Neural-network predictions:

ML-r²SCAN predicts that Ni₅Ba₄Al (P4/mmm, No. 123) has a ρ × λ (worst axis) of 63 ×10⁻¹⁶ Ω m².
ML-r²SCAN gives La3ScNb4Pt8 (Pm) a ρ × λ (worst axis) of 32 ×10⁻¹⁶ Ω m².
ML-r²SCAN gives Y₄RhIr (C2/c, No. 15) a ρ × λ (worst axis) of 36 ×10⁻¹⁶ Ω m².
ML-r²SCAN gives AlRe₂RhC₂ (P6₃/mmc, No. 194) a ρ × λ (worst axis) of 26 ×10⁻¹⁶ Ω m².
ML-r²SCAN predicts that SrLa₃Mg₄ (P4/mmm, No. 123) has a ρ × λ (worst axis) of 32 ×10⁻¹⁶ Ω m².
ML-r²SCAN gives Ti8MnCr7As8 (P-3m1) a ρ × λ (worst axis) of 61 ×10⁻¹⁶ Ω m².
ML-r²SCAN predicts that Zr₂RuIr₃Si₄ (P4̄m2, No. 115) has a ρ × λ (worst axis) of 31 ×10⁻¹⁶ Ω m².
ML-r²SCAN gives La6Ti6Cu2SiSnBi2 (P4mm) a ρ × λ (worst axis) of 105 ×10⁻¹⁶ Ω m².
ML-r²SCAN predicts that Mn₃Zn₈Co₃SbRh₃ (P3̄1m, No. 162) has a ρ × λ (worst axis) of 26 ×10⁻¹⁶ Ω m².
ML-r²SCAN gives Sr₃Mg₂In₉ (Immm, No. 71) a ρ × λ (worst axis) of 28 ×10⁻¹⁶ Ω m².
ML-r²SCAN gives ZnAg₃Bi₈F₂₀ (Pmma, No. 51) a ρ × λ (worst axis) of 406 ×10⁻¹⁶ Ω m².
ML-r²SCAN gives LaLiAg4In2 (R-3m) a ρ × λ (worst axis) of 18 ×10⁻¹⁶ Ω m².
ML-r²SCAN predicts that LaCu₂Zn₃ (Cmcm, No. 63) has a ρ × λ (worst axis) of 20 ×10⁻¹⁶ Ω m².
ML-r²SCAN predicts that Sc₈GaS₄ (I4/m, No. 87) has a ρ × λ (worst axis) of 47 ×10⁻¹⁶ Ω m².
ML-r²SCAN predicts that Ag13Ga2 (P-1) has a ρ × λ (worst axis) of 14 ×10⁻¹⁶ Ω m².
ML-r²SCAN gives YPd₇Ag₄ (I4/m, No. 87) a ρ × λ (worst axis) of 22 ×10⁻¹⁶ Ω m².
ML-r²SCAN gives La₂AgCu₄In₃ (P4̄m2, No. 115) a ρ × λ (worst axis) of 25 ×10⁻¹⁶ Ω m².
ML-r²SCAN gives NbZn₆Ir₃PdPt₅ (Pm, No. 6) a ρ × λ (worst axis) of 27 ×10⁻¹⁶ Ω m².
ML-r²SCAN predicts that ScAu₈Pd₂ (C2/m, No. 12) has a ρ × λ (worst axis) of 18 ×10⁻¹⁶ Ω m².
ML-r²SCAN predicts that Yb₃LaSe₂S₂ (Cmm2, No. 35) has a ρ × λ (worst axis) of 140 ×10⁻¹⁶ Ω m².
ML-r²SCAN predicts that CaYRh2 (P4/mmm) has a ρ × λ (worst axis) of 13 ×10⁻¹⁶ Ω m².
ML-r²SCAN+rVV10 gives Y₅PSe₄ (I4/mmm, No. 139) a ρ × λ (worst axis) of 40 ×10⁻¹⁶ Ω m².
ML-r²SCAN predicts that LaCo₄Pt₂ (P4₂/mnm, No. 136) has a ρ × λ (worst axis) of 19 ×10⁻¹⁶ Ω m².
ML-r²SCAN gives Sr₂Pd₇Ge (P4̄m2, No. 115) a ρ × λ (worst axis) of 36 ×10⁻¹⁶ Ω m².